amorphous Fe-Ga-P (13 at.% Ga and 13 at.% P, balance Fe); ML-DFT-r2SCAN (remark: a learned potential made the glass); density: 7.36 g/cm³
Y(0001)/NaF(110) interface; ML-r2SCAN+rVV10 (remark: this method failed a lab check); work of separation: 0.96 J/m²
amorphous B47W31Y22 oxide; ML-r2SCAN+rVV10 (remark: a learned potential made the glass); Young's modulus: 48.3 GPa
Ti$_{3}$Co$_{5}$Ge$_{3}$ in Imm2; ML-DFT-r2SCAN; plasma frequency: 1.84 eV